{"formula": "Mg₃Cr₂Al₇", "sg": "R3̄m, #166", "xc": "ML-r2SCAN", "largest principal plasma frequency [eV]": 3.5}
{"formula": "Ca2MoS5", "sg": "P21/c", "xc": "ML-HSE06", "estimated E_g^dir (with SOC) [eV]": 1.5}
{"formula": "R-3m RbNdS2(0001) on Fm-3m CaO(100)", "xc": "ML-r2SCAN+rVV10", "dipole potential step across the interface [eV]": -0.2}
{"formula": "BaLa₂HfN₄", "sg": "Fmm2, #42", "xc": "ML-r2SCAN + spin-orbit coupling", "r2SCAN band gap with spin-orbit coupling [eV]": 1.3}
{"formula": "cubic CsCl(110) on a cubic NaCl(100) substrate", "xc": "ML-r2SCAN+rVV10 with HSE06 band edges", "CBO (CsCl relative to NaCl) [eV]": 0.4}
{"formula": "Sr4LaCoAu2N2", "sg": "P4/mmm", "xc": "ML-r2SCAN+rVV10", "average volume per atom [Å³ per atom]": 24}
{"formula": "LaMn6Sn6", "sg": "P6/mmm", "xc": "ML-r2SCAN", "bulk-to-shear modulus ratio": 1.3}
{"formula": "Cmce Bi2TeO6(010) on Im-3m Mo(100)", "xc": "ML-r2SCAN+rVV10", "minimum interfacial distance [Å]": 2.0}